Approximate values from a learned model for real and hypothetical materials (not calculations):

[ML-r2SCAN and r2SCAN+rVV10] NaSnP in P63mc: static dielectric constant = 13
[ML-r2SCAN+rVV10 with HSE06 band edges] Bi2Ru2O7(100)/trigonal La2O3(0001) contact (remark: this method failed a lab check): electron barrier = 3.0 eV
[ML-r2SCAN+rVV10] KNaHgTe2 in I-4m2: bulk modulus = 23 GPa
[ML-r2SCAN on a learned potential's paths] Ba2Nb2WO10 in Pbca, Ba migration by the interstitial mechanism, charge: 2, path: the easiest: migration barrier = 1.4 eV
[ML-r²SCAN] HoMgCu in P-62m: bulk modulus = 65 GPa
[ML-r²SCAN] CdGa4As4S in R3m: electronic permittivity = 10
[ML-r²SCAN] a-Fe69P8B18Si5 (remark: a learned potential made the glass): formation energy = -0.1 eV/atom
[ML-RPBE] Ge5AuIn3 in P63/mcm, (10-10) surface plane: adsorption energy of OH by RPBE = -0.1 eV
[an ML model of a learned potential] a-As42Ga11Te47: density = 5.2 g/cm³
[ML-r2SCAN+rVV10] Ag3NbSe4 in I-43m: hole mass = 0.8 m_e
[ML-r2SCAN+rVV10] a-Ge15La48S37 (remark: a learned potential made the glass): formation energy = -1.7 eV/atom
[ML-r2SCAN+U] Er12Mo11O36 in Cm: bulk modulus = 181 GPa
[ML-r2SCAN+rVV10] Pt3Sn(111) on NbC(001) (rock salt structure) (remark: this method failed a lab check): work of separation = 2.4 J/m²
[ML-r2SCAN+rVV10 with HSE06 band edges] single-layer arsenene in contact with ZrSiS (remark: this method failed a lab check): electron barrier = 1.3 eV
[ML-r²SCAN] InSc on amorphous Al2O3 (remark: a learned potential made the glass): unrelaxed work of separation = 2.3 J/m²
[ML-HSE06 with spin–orbit coupling] interface of In0.75Al0.25As0.875Sb0.125 with AlGaSb (Al content 56.25%), pseudomorphic on CdS(001) (remark: this method failed a lab check): hole barrier from the first layer into the second = -0.5 eV